Estimates only: a machine-learned model predicted what each named method would give, and no value below is a calculation or measurement. Some random noise has been added.

Entry for substitutional C at the interface between TiSi2 (C54) and Ge(001) (remark: an idealized interface): ML-estimated r2SCAN interface segregation energy (lowest-energy interface site minus semiconductor bulk site) = about -1.55 eV.
The pair dissociation energy (energy needed to split the neutral pair into isolated neutral defects) obtained with ML-estimated HSE06 for the C_Zn substitutional defect and substitutional Au on the Zn site side by side in zinc-blende ZnS is about 3.3 eV.
When a film of Bi(0001) on niobium monoxide-type NbO(110) with 6.0 atoms/nm² of O at the interface (remark: this method has passed no lab check, and failed one on pairs that react) is treated with ML-estimated r2SCAN+rVV10, the relaxed work of separation (impurity left on the energetically preferred surface) is 0.59 J/m2.
The binding energy obtained with ML-estimated HSE06 for a single Bi atom replacing Ca adjacent to Hf at a site normally held by Ca in fluorite CaF2 (remark: all defects neutral) is 0.6 eV.
Using ML-estimated HSE06, we find that the defect-pair binding energy (all species neutral, positive for attraction) for the 1NN complex of the Ni_i defect with Cu at a site normally held by W in bulk 2H-WSe2 is about 2.1 eV.
The predicted pair binding energy for N on the C sublattice next to one Re atom in place of a host Si atom in 3C-SiC (remark: all defects neutral), using ML-estimated HSE06, is about 1.8 eV.
Evaluating the binding energy (cost of moving the two defects far apart, all species neutral) for Re substituting for Si in the first coordination shell of substitutional Cr on the Zr site in zircon, ZrSiO4 with ML-estimated HSE06 gives about 1.9 eV.
The value we adopt for the ML-estimated r2SCAN relaxed work of separation of an interface holding 1.29 ML of Cl between Sc(0001) and TaN-ended TaN(0001) (ε-TaN structure) (remark: not checked against measurements) is 0.23 J/m2.
Based on ML-estimated HSE06, the defect-pair binding energy (all species neutral, positive for attraction) for InGaAs2 with Y on the In sublattice sitting right next to a vacancy on the Ga sublattice is estimated at about 0.40 eV.
The ML-estimated r2SCAN functional places the solute segregation energy (energy with the dopant at its preferred interface site less that with it in the semiconductor) for the W/Si(110) heterointerface hosting the Pt_i defect (remark: an idealized interface) at about -2.0 eV.
In ML-estimated HSE06, the neutral binding energy (referenced to the two isolated neutral defects, positive if pairing is favoured) associated with an extra Fe atom between lattice sites paired with an extra Fe atom between lattice sites at nearest-neighbour distance in SiGe (F-43m) is 1.0 eV.
The relaxed separation work (lower of the values for leaving the impurity on the film or on the substrate) obtained with ML-estimated r2SCAN for Sb(0001) bonded to orthorhombic perovskite-type LaGaO3(120) with 6.1e14 Cl atoms per square centimetre in between (remark: not checked against measurements) is 0.50 J/m².
In the ML-estimated HSE06 description of a single Zn adatom and one Br atom in place of a host S atom side by side in monolayer WS2, the binding energy (separated minus paired, all defects neutral) is 1.99 eV.
Modelling the nearest-neighbour configuration of a single Br atom replacing Ge and a single B atom replacing Ge in SiGe (remark: all defects neutral) with ML-estimated HSE06, one finds that the binding energy is about 1.64 eV.
The relaxed work of adhesion for Sb(0001)/baddeleyite-type HfO2(-111) with 9.9 P atoms per square nanometre between film and substrate (remark: this method failed a lab check: a work of adhesion's change between two substrates), according to ML-estimated r2SCAN+rVV10, is 0.6 J/m².
ML-estimated r2SCAN+rVV10 relaxed interfacial work of separation for an interface holding 4.0 atoms/nm² of O between CuAu(101) and B-ended aluminium diboride-type NbB2(0001) (remark: this method has passed no lab check, and failed one on pairs that react): about 1.3 J/m2.
As for the Au interstitial bound to a vacant site bordered by two Al in substitutional positions in germanium (remark: all defects neutral), the interstitial trapping energy with ML-estimated HSE06 comes out at about 4.5 eV.
